Surrogate-model predictions

Crystal; Space group; Case; Method; Remark; Result
cubic In₂O₃; -; Na_In–Be_In complex; ML-predicted hybrid DFT (HSE06); shallow levels aren't counted; transition level above valence band (-2/-3) 2.22 eV
MgO; Fm-3m; La on Mg's site next to Sn on Mg's site; estimated hybrid DFT (HSE06); shallow levels aren't counted; transition level above valence band (0/-1) 6.27 eV
molybdenite (MoS₂); P6₃/mmc; As_Mo–Ag_Mo complex; estimated hybrid DFT (HSE06); shallow levels aren't counted; transition level above valence band (-2/-3) 1.35 eV
GaN; -; Y_Ga–Ta_Ga complex; ML-predicted hybrid DFT (HSE06); shallow levels aren't counted; transition level above valence band (+2/+1) 2.48 eV
ceria (CeO₂); -; Hᵢ–Ca_Ce complex; ML-predicted hybrid DFT (HSE06); shallow levels aren't counted; transition level above valence band (+1/-1) 0.86 eV
cubic ZnS; -; Cl_S–C_Zn complex; ML-estimated hybrid DFT (HSE06); shallow levels aren't counted; transition level above valence band (+1/-1) 2.32 eV
cubic BAs; F4̄3m; Hᵢ–Nb_B complex; estimated hybrid DFT (HSE06); shallow levels aren't counted; transition level above valence band (0/-1) 1.69 eV
AlN; -; Sn_Al–Si_Al complex; ML-predicted hybrid DFT (HSE06); shallow levels aren't counted; transition level above valence band (+2/0) 3.87 eV
HfZrO4; Pc; Ag on Hf's site next to interstitial Na, an ordered alloy; estimated hybrid DFT (HSE06); shallow levels aren't counted; transition level above valence band (-1/-2) 1.53 eV
C; Fd-3m; N on C's site next to interstitial Li; ML-predicted hybrid DFT (HSE06); shallow levels aren't counted; transition level above valence band (+2/+1) 1.07 eV
beta-Ga₂O₃; -; Y_Ga–Cu_Ga complex; surrogate hybrid DFT (HSE06); shallow levels aren't counted; transition level above valence band (+1/0) 0.58 eV
sinoite (Si₂N₂O); -; vanadium interstitial neighboring a fluorine-for-oxygen substitution; ML-predicted hybrid DFT (HSE06); shallow levels aren't counted; transition level above valence band (+2/+1) 2.29 eV
zinc-blende Si₀.₅Ge₀.₅; -; Crᵢ–Bi_Ge complex, alloy with ordered site occupancy; surrogate hybrid DFT (HSE06); shallow levels aren't counted; transition level above valence band (+2/+1) 0.42 eV
beta-SiC; -; O_Si–Al_C complex; ML-hybrid DFT (HSE06); shallow levels aren't counted; transition level above valence band (+1/0) 1.27 eV
monoclinic HfO2; P21/c; Br on O's site next to Ca on Hf's site; ML-hybrid DFT (HSE06); shallow levels aren't counted; transition level above valence band (+1/-1) 1.44 eV
diamond cubic Si; Fd-3m; Pd on Si's site next to interstitial Li; surrogate hybrid DFT (HSE06); shallow levels aren't counted; transition level above valence band (+1/0) 0.49 eV
beta-Si₃N₄; P6₃/m; Si_N–Ag_Si complex; surrogate hybrid DFT (HSE06); shallow levels aren't counted; transition level above valence band (-2/-4) 5.05 eV
zircon-type ZrSiO₄; -; Se_O–Mn_Si complex; ML-estimated hybrid DFT (HSE06); shallow levels aren't counted; transition level above valence band (-1/-2) 4.22 eV
c-BN; -; Ta_B–In_B complex; ML-predicted hybrid DFT (HSE06); shallow levels aren't counted; transition level above valence band (+1/0) 4.01 eV
monoclinic ZrO₂; -; Sr_Zr–S_O complex; estimated hybrid DFT (HSE06); shallow levels aren't counted; transition level above valence band (0/-2) 2.46 eV
cubic Sc2O3; Ia-3; Ag on Sc's site next to Ga on Sc's site; ML-hybrid DFT (HSE06); shallow levels aren't counted; transition level above valence band (-1/-2) 2.02 eV
rhombohedral perovskite LaAlO₃; -; Ta_La–Mg_Al complex; estimated hybrid DFT (HSE06); shallow levels aren't counted; transition level above valence band (+3/+2) 0.04 eV
HfSiO₄; I4₁/amd; Niᵢ–V_Si complex; surrogate hybrid DFT (HSE06); shallow levels aren't counted; transition level above valence band (+3/+2) 0.41 eV
CuAu-I ordered In₀.₅Ga₀.₅As; P4̄m2; Sn_In–Cu_In complex, alloy with ordered site occupancy; ML-predicted hybrid DFT (HSE06); shallow levels aren't counted; transition level above valence band (0/-1) 0.09 eV
GaAs; -; Kᵢ–As_Ga complex; ML-hybrid DFT (HSE06); shallow levels aren't counted; transition level above valence band (+3/+2) 0.08 eV
tetragonal SnO; -; Na_Sn–Ga_O complex; ML-hybrid DFT (HSE06); shallow levels aren't counted; transition level above valence band (+3/+2) 0.3 eV
2H-WS₂; -; N_S–Al_W complex; surrogate hybrid DFT (HSE06); shallow levels aren't counted; transition level above valence band (-2/-3) 1.05 eV
low quartz (SiO₂); -; Y_Si–Mg_Si complex; surrogate hybrid DFT (HSE06); shallow levels aren't counted; transition level above valence band (0/-1) 2.6 eV
sapphire (Al₂O₃); -; Sn_Al–N_O complex; ML-predicted hybrid DFT (HSE06); shallow levels aren't counted; transition level above valence band (+4/+2) 0.52 eV
ZnO; -; Znᵢ–In_Zn complex; surrogate hybrid DFT (HSE06); shallow levels aren't counted; transition level above valence band (+3/+1) 2.22 eV
GaSb; -; Hᵢ–Cᵢ complex; ML-estimated hybrid DFT (HSE06); shallow levels aren't counted; transition level above valence band (+1/-1) 0.37 eV
2H-WSe₂; P6₃/mmc; Ti_W–Cu_W complex; ML-hybrid DFT (HSE06); shallow levels aren't counted; transition level above valence band (-1/-2) 0.85 eV